a-B₂₈.₂P₁₂.₇O₂₉.₆N₂₉.₆ by ML-r2SCAN+rVV10 (remark: a learned potential made the glass) → Young's modulus of elasticity 93 GPa
Mg (P6₃/mmc), single chromium impurity atom by ML-r²SCAN → ΔH_sol (elemental solute reference) 0.79 eV
Ag2WTe4 (I-42m) by ML-r²SCAN → high-frequency dielectric constant 10.2
F2 Zn1 (001) surface (Pbcn) by ML-r²SCAN → surface energy per unit area 0.70 J m⁻²
Ge3 Pb7 Pt7 Sc3 Sn3 Th7 (R3m) by ML-r2SCAN+rVV10 → shear modulus G 47.1 GPa
Al2 As3 Ga1 (Cc), magnesium atom occupying a gallium lattice site, at the chemical potential limit most favorable to the defect by ML-r2SCAN with HSE06 band edges (remark: further charges may be stable) → formation energy (E_F = E_g/2) 0.25 eV
Ge1 Ir1 Nb1 (Pnma) by ML-r²SCAN → unscreened plasma frequency 1.64 eV
Cl2 Si2 Y5 (100) surface (Cmce) by ML-r²SCAN → surface energy per unit area 0.45 J m⁻²
Cs₂O(0001) (R3̄m) with a LaSeF(0001) (P6₃/mmc) overlayer by ML-r2SCAN+rVV10 with HSE06 band edges → valence band discontinuity ΔE_v (positive if higher in LaSeF) -1.60 eV
Er7Ni8O24 (Pm) by ML-r2SCAN+U → formation energy from the elements -2.33 eV per atom
GeIrSe (P21), Br on Se's site, in the growth that favours it most by ML-r2SCAN with HSE06 band edges (remark: further charges may be stable) → formation energy (E_F = E_g/2) 1.45 eV
Li2 Se3 Zr1 (C2/m) by ML-r2SCAN+rVV10 → shear modulus G 30.0 GPa
amorphous K51Ba49 oxynitride with 33% N by ML-r2SCAN+rVV10 (remark: a learned potential made the glass) → energy of formation -1.43 eV per atom
In₀.₈₁₂₅Ga₀.₁₈₇₅As₀.₆₂₅Sb₀.₃₇₅/In₀.₃₇₅Al₀.₆₂₅As₀.₁₂₅Sb₀.₈₇₅ heterostructure (substrate: InP(001)) by ML-HSE06+SOC (remark: this method failed a lab check) → valence band discontinuity ΔE_v (positive if higher in In₀.₈₁₂₅Ga₀.₁₈₇₅As₀.₆₂₅Sb₀.₃₇₅) -0.07 eV
Ag1 Be4 Mg1 (110) surface (Cmcm) by ML-r²SCAN → surface energy per unit area 1.45 J m⁻²
Ag3 Ga36 Mg13 Pd1 Rh1 (P6̄m2) by ML-r²SCAN → shear modulus G 22.2 GPa
a-Ta₁₅.₄Li₁₃.₁Nb₅.₆Ca₃.₄O₆₂.₅ by ML-r2SCAN+rVV10 (remark: a learned potential made the glass) → volumetric mass density 5.85 g cm⁻³
S5 Sb1 Y7 (Cmcm) by ML-GGA-PBEsol → shear modulus G 43.2 GPa
Be1 K1 Li1 S2 (I4̄m2), diffusion of interstitial lithium, ion charge: 1, path: the easiest by ML-HSE06 on a learned potential's paths → migration energy 0.32 eV
Br40 C8 Ca3 Pr22 (P1̄) by ML-HSE06 (remark: 4f levels left out) → predicted VBM–CBM gap 1.70 eV
AgAlTeSe (I212121), (110) surface by ML-r2SCAN+rVV10 → surface energy per unit area 0.48 J m⁻²
Co1 F6 Li1 Ni1 (P4₂nm) by ML-r2SCAN+U → formation energy from the elements -2.43 eV per atom
La1 O4 V1 (151) surface (Cmcm), from the bulk band edges by ML-HSE06 → ionisation energy 8.27 eV
K1 Ni2 S3 (R3̄m), fluorine atom occupying a sulfur lattice site by ML-r2SCAN+rVV10 with HSE06 band edges (remark: further charges may be stable) → charge-state transition level (+1/0) referenced to the VBM 0.67 eV
YCu₂/GaSb(001) interface by ML-r2SCAN with HSE06 band edges (remark: this method failed a lab check) → electron injection barrier 0.09 eV
B1 C1 In2 (R3m) by ML-r²SCAN → formation energy from the elements 0.00 eV per atom
O2 Rh3 Sb2 (110) surface (C2/m) by ML-RPBE → N adsorption energy (RPBE) 1.03 eV
As1 Ga1 Ge8 (Imm2), missing germanium atom by ML-HSE06 (remark: further charges may be stable) → charge-state transition level (+1/0) referenced to the VBM 0.05 eV
Ca₄Sb₂O(001) (I4/mmm) grown on TeO₂(101) (P4₁2₁2) by ML-r2SCAN+rVV10 (remark: this method failed a lab check) → W_sep 0.99 J m⁻²
inverse spinel MgAl₂O₄ (P4₁22), native oxygen interstitial by ML-r2SCAN with HSE06 band edges (remark: further charges may be stable) → charge-state transition level (0/-1) referenced to the VBM 4.20 eV
ZnSiAs₂(110) (I4̄2d) with a GeS(100) (Pnma) overlayer by ML-r2SCAN+rVV10 with HSE06 band edges → valence band discontinuity ΔE_v (positive if higher in GeS) -0.18 eV
amorphous arsenic-antimony-selenium (15 at.% As, 24 at.% Sb and 61 at.% Se) by ML-r2SCAN with HSE06's shift (remark: a learned potential made the glass; this method failed a lab check) → predicted Tauc-plot optical bandgap 1.40 eV